crystal  space group  method  average linear CTE at 300 K (r2SCAN) [ppm/K]
Be₆GeO₈  I4̄2m, No. 121  ML-r2SCAN, quasi-harmonic to first order  5
K6MgPbCl10  Fm-3m  ML-r2SCAN, quasi-harmonic to first order  31
Y4Bi3  I-43d  ML-r2SCAN, quasi-harmonic to first order  14
AlZr3P2  P63/mmc  ML-r2SCAN, quasi-harmonic to first order  8